Surrogate-model predictions

When the Se_O-W_Hf pair in o-HfO2 [Pca21] is calculated with ML-HSE06, the binding energy evaluated at mid-gap is 0.81 eV.
When a complex of an extra, interstitial C atom and a F interstitial in C [Fd-3m] is calculated with ML-estimated HSE06, the binding energy for all-neutral constituents is 3.95 eV.
We ran estimated HSE06 on Cu on Hf's site next to Ta on Si's site in HfSiO4 [I41/amd] (remark: shallow levels aren't counted) and found that its -2/-3 level relative to the VBM is 6.55 eV.
When Mn atom at an interstitial site, q = +3 in InP (zinc-blende) is calculated with ML-HSE06, the activation energy for migration is 1.1 eV.
We ran estimated r2SCAN on interstitial S atoms, q = +2 in θ-Al2O3 and found that its migration barrier is 0.74 eV.
When Fe on interstitial sites [+2] in YF3 (orthorhombic) is calculated with surrogate r2SCAN, the migration barrier is 1.61 eV.
We ran surrogate HSE06 on a nearest-neighbor pair of Sb on the Ga site and As at an O site in InGaZnO4 [P2/m] (an ordered alloy) (remark: shallow levels aren't counted) and found that its charge transition level (+3/+2) below the conduction band minimum is 2.02 eV.
We ran surrogate HSE06 on Ga-site Ag with an adjacent Ga vacancy with charge -1 in zinc-blende GaSb and found that its migration barrier is 1.66 eV.
We ran ML-estimated HSE06 on an extra, interstitial H atom paired with a Li interstitial in rutile GeO2 (remark: shallow levels aren't counted) and found that its ε(+2/0) referenced to the valence band edge is 3.61 eV.
We ran surrogate HSE06 on In on Zn's site next to Si on O's site in wurtzite ZnO and found that its binding energy of the +3 complex is -0.69 eV.
When substitutional Sn on the Zr site directly beside Sc on the Zr sublattice in monoclinic ZrO2 is calculated with estimated HSE06, the fixed-charge binding energy (q = -1) is 0.05 eV.
We ran ML-HSE06 on a complex of Fe replacing an Al atom and substitutional Mg on the Al sublattice in wurtzite AlN [P63mc] and found that its binding energy for Fe_Al(0) + Mg_Al(0) → Fe_Al–Mg_Al(0) is 0.5 eV.
When Cu migration by the interstitial mechanism in SiC [F-43m] (3C, charge +2) is calculated with surrogate r2SCAN, the diffusion barrier is 1.98 eV.
We ran ML-predicted r2SCAN on interstitial Au diffusion in BeO [P63mc] (wurtzite, charge -1) and found that its diffusion barrier is 1.04 eV.
We ran ML-HSE06 on the Sb_Si substitutional defect in the first coordination shell of one Be atom in place of a host Si atom in alpha-quartz SiO2 [P3221] and found that its fixed-charge binding energy for Be_Si(0) + Sb_Si(+1) → Be_Si–Sb_Si(+1) is 0.76 eV.
When the Cu_Ga-Lu_Ga complex in zinc-blende GaAs is calculated with ML-HSE06 (remark: shallow levels aren't counted), the thermodynamic charge transition level (-1/-2) from the valence band is 0.53 eV.
We ran estimated HSE06 on the Nb_Ga substitutional defect and the Ni interstitial on neighbouring sites in wurtzite GaN (remark: shallow levels aren't counted) and found that its +2/+1 level relative to the VBM is 1.93 eV.
We ran ML-predicted HSE06 on P at a site normally held by O immediately neighbouring Nb occupying one In site in bixbyite In2O3 (remark: shallow levels aren't counted) and found that its distance of the +7/+5 level below the conduction band is 1.73 eV.
We ran estimated HSE06 on the Ga_La-Hf_La complex in hexagonal La2O3 and found that its complex binding energy with E_F at mid-gap is 0.35 eV.
When Ca on Si's site next to interstitial Mn in β-Si3N4 is calculated with ML-predicted HSE06 (remark: shallow levels aren't counted), the transition level for +2/+1 relative to the VBM is 0.69 eV.
We ran ML-estimated HSE06 on a nearest-neighbor pair of a Co_i interstitial and tantalum in place of one molybdenum atom in 2H-MoS2 and found that its binding energy (positive if they attract) (Fermi level at the conduction band's bottom) is 0.28 eV.
We ran ML-predicted HSE06 on a complex of S in place of one O atom and S on the O site in rutile SnO2 and found that its binding energy evaluated at mid-gap is 1.07 eV.
When interstitial O diffusion in SiGe [F-43m] (ordered zinc-blende, charge -2) is calculated with estimated HSE06, the activation energy for migration is 1.85 eV.
When substitutional Re on the Ga site next to substitutional Mo on the Ga site in β-Ga2O3 is calculated with ML-predicted HSE06, the binding energy (attraction positive) for Mo_Ga(0) + Re_Ga(+1) → Mo_Ga–Re_Ga(+1) is 0.21 eV.
We ran ML-estimated r2SCAN on Y substituting C and migrating via a C vacancy in rock-salt TaC and found that its rate-limiting migration barrier is 4.13 eV.
We ran ML-estimated HSE06 on Pd on Si's site next to interstitial Si in diamond cubic Si and found that its binding energy at E_F = the valence band's top is 1.39 eV.
When the interstitial Ta atom [+3] in bixbyite Sc2O3 is calculated with estimated r2SCAN, the migration barrier is 2.25 eV.
When the Hf_Al-Li_Al complex in rhombohedral perovskite LaAlO3 is calculated with surrogate HSE06, the binding energy of the -1 complex is 0.48 eV.
When a single Te atom replacing O next to the Ga_Ti substitutional defect in rutile TiO2 is calculated with ML-HSE06, the binding energy (positive if they attract) (Ga_Ti(-1) + Te_O(+2) → Ga_Ti–Te_O(+1)) is 0.64 eV.
When the Sb_Ge substitutional defect as a nearest neighbour of a single Mn interstitial in diamond-cubic Ge is calculated with ML-predicted HSE06 (remark: shallow levels aren't counted), the thermodynamic charge transition level (+2/+1) from the valence band is 0.36 eV.
We ran estimated HSE06 on Zn at a site normally held by Mg next to the F_O substitutional defect in rock-salt MgO and found that its pair binding energy for a Fermi level at mid-gap is 0.2 eV.
When the 1NN complex of an interstitial Mn atom with the In_B substitutional defect in cubic BN is calculated with estimated HSE06, the neutral-state association energy is 0.5 eV.